# Neural-network predictions for possibly hypothetical materials

formula & space group & theory & remark & result \\
\hline
gallium arsenide/In$_{x}$Ga$_{1-x}$P (x = 0.375) interface, coherently strained to (001)-oriented InP & - & ML-HSE06 with spin–orbit coupling & this method failed a lab check & valence band offset of GaAs with respect to In$_{0.375}$Ga$_{0.625}$P 0.4 eV \\
zircon-type zirconium silicate (100) with a tetragonal copper dialuminide (110) overlayer & - & ML-r2SCAN+rVV10 with HSE06 band edges & this method failed a lab check & n-type Schottky barrier height 1.3 eV \\
Re21Ir2Ru & I-42m & ML-r2SCAN & - & ħω_p 4.0 eV \\
monoclinic zinc metavanadate (10$\bar{1}$) on top of rhombohedral alumina (11$\bar{2}$3) & - & ML-r2SCAN+rVV10 with HSE06 band edges & - & valence band offset of ZnV$_{2}$O$_{6}$ with respect to Al$_{2}$O$_{3}$ -0.5 eV \\